Values estimated by a neural network for known or invented materials (not simulated directly)

| Formula | Method | Remark | V_t shift [V] |
|---|---|---|---|
| a-SiO2/(Pb,B)O_x/a-HfO2 (Pb:B = 75:25 in the interlayer) | ML-r2SCAN | a learned potential made the glass; this method failed a lab check; the HfO2 is largely crystalline | -0.86 |